Estimates from a network trained on simulations for known or invented materials (not first-principles results):

[ML-r²SCAN+U] Cs2RbLi4W3F18 (space group #139): B_0 = 35.0 GPa
[ML-r2SCAN] Ba2HgTe3 (space group #62): B_0 = 28.9 GPa
[ML-r²SCAN+rVV10] AgBeInS3 (space group C2221): B_0 = 73 GPa
[ML-r2SCAN] MgSr2Nb4O8Ir (space group #11): B_0 = 171 GPa
[ML-r²SCAN+U] Lu2Mo4O15 (space group #162): B_0 = 36.7 GPa
[ML-r2SCAN] ZrNbHgC (space group P-3m1): B_0 = 148 GPa
[ML-r2SCAN] Tb2PdSb4 (space group #115): B_0 = 74 GPa
[ML-r²SCAN+rVV10] Cs6Mo2RhO4 (space group #189): B_0 = 20.1 GPa